Rough figures, taken from calculations and perturbed at random

approximate HSE06 gives P on the Si sublattice as a nearest neighbour of the Ti-on-Si substitution in β-Si3N4 a location of ε(0/-2) above the valence band edge of 4.65 eV. approximate HSE06 gives Cu_Be with a neighbouring V_Be [-2] in BeO (wurtzite, unpaired electrons: 1) a migration barrier (within the (0 0 1) plane) of 1.88 eV. approximate HSE06 gives the Sb_Si-Te_Si pair in Si-I a reaction energy gain for Sb_Si(+1) + Te_Si(0) + e⁻ → Sb_Si–Te_Si(0) of 0.58 eV. approximate r2SCAN predicts that interstitial F atoms with charge -1 in ZnTe (zinc-blende) has a migration barrier (in all three dimensions) of 0.71 eV. approximate HSE06 gives Si in place of one Hf atom next to an O atom at an interstitial site in ferroelectric orthorhombic HfO2 a defect-pair binding energy for Si_Hf(0) + O_i(0) → Si_Hf–O_i(0) of 0.65 eV. approximate HSE06 predicts that one Zr atom in place of a host Al atom paired with substitutional Hf on the Al site at nearest-neighbour distance in 2H-AlN has a charge-neutral pair binding energy of 1.03 eV. approximate HSE06 predicts that Cl on C's site next to interstitial O in 4H-SiC has a transition level above valence band (+1/0) of 2.61 eV. approximate HSE06 gives a C_N substitution paired with an extra, interstitial hydrogen atom in sinoite (Si2N2O) (remark: C_N–H_i(-2) is lower with its parts further apart) a transition level above valence band (0/-2) of 5.23 eV. approximate HSE06 predicts that the Mn_Ga-V_Ga pair in wurtzite GaN has a thermodynamic charge transition level (-1/-2) from the valence band of 1.96 eV. approximate HSE06 predicts that the 1NN complex of Si on the Ge sublattice with the Hf-on-Ge substitution in quartz-type GeO2 has a complex binding energy for total charge +1 of -0.25 eV. approximate r2SCAN predicts that interstitial Sb atoms, q = -1 in zinc-blende ZnS (remark: In r2SCAN a form with the displaced host atom further from the guest, or the host further rearranged, lies up to 0.2 eV below the lowest compact form) has a migration enthalpy (in all three dimensions) of 0.34 eV. approximate HSE06 predicts that the O vacancy and a single Sn atom replacing In side by side in bixbyite In2O3 has a binding energy of the +1 complex of -0.12 eV. approximate HSE06 gives Mg on Zn's site next to a vacancy of Zn in wurtzite ZnO in P63mc a +1/0 transition level relative to the CBM (downward) of 2.04 eV. approximate HSE06 gives a complex of Zn at a site normally held by Al and Ti occupying one Al site at nearest-neighbour separation in α-Al2O3 a location of ε(0/-1) above the valence band edge of 3.99 eV. approximate HSE06 gives a complex of Mg replacing a Cu atom and an O vacancy in cuprite Cu2O (remark: Mg_Cu–v_O(+1) has rearranged away from the named sites; Mg_Cu–v_O(0) has rearranged away from the named sites) a +1/0 level relative to the VBM of 1.62 eV. approximate HSE06 predicts that N at a site normally held by O with a vacant Sc site as its nearest neighbour in bixbyite Sc2O3 has an energy lowering upon pairing, N_O(+1) + v_Sc(0) → N_O–v_Sc(+1) of 5 eV.